These calculated values have been blurred a little, so none is exact

Compound & Symmetry & Case & Method & Remark & Result \\
\hline
monoclinic HfO2 & P21/c & Sr on Hf's site next to Sr on Hf's site & approximate HSE06 & the host may rearrange around Sr_Hf–Sr_Hf(-2) & thermodynamic -2/-4 level above the valence band 1.75 eV \\
cuprite Cu2O & - & vacancy of Cu next to a vacancy of Cu & approximate HSE06 & the host may rearrange around v_Cu–v_Cu(-1) & 0/-1 ionization level above the VBM -0.02 eV \\
bixbyite Y2O3 & - & complex of calcium in place of one yttrium atom and germanium in place of one yttrium atom & approximate HSE06 & - & (+2/+1) level measured from the valence band maximum 0.79 eV \\
α-Al2O3 & - & Cl_O-O_i complex & approximate HSE06 & Cl_O–O_i(+5) can rearrange into a lower defect; Cl_O–O_i(+5) has rearranged away from the named sites; Cl_O–O_i(+5) may not be converged & transition level above valence band (+5/+2) -0.58 eV \\
bulk hexagonal BN & - & Mg_B-V_B complex & approximate HSE06 & Mg_B–v_B(-1) has rearranged away from the named sites; Mg_B–v_B(-2) may not be converged; Mg_B–v_B can rearrange into a lower defect & transition level for -1/-2 relative to the VBM 2.84 eV \\
HfZrO4 & Pc & substitutional La on the Zr sublattice next to a La atom occupying a Zr site, an ordered alloy & approximate HSE06 & La_Zr–La_Zr(+1) has rearranged away from the named sites; the host may rearrange around La_Zr–La_Zr(+1); a lower state of La_Zr–La_Zr(+1) may be missing; La_Zr–La_Zr(0) has rearranged away from the named sites; the host may rearrange around La_Zr–La_Zr(0) & transition level above valence band (+1/0) 0.5 eV \\
alpha-quartz SiO2 & - & complex of Mg at a Si site and a V_O vacancy & approximate HSE06 & - & -1/-2 level relative to the VBM 5.62 eV \\
bixbyite In2O3 & - & N on O's site & approximate HSE06 & - & transition level for +4/+3 relative to the VBM 1.04 eV \\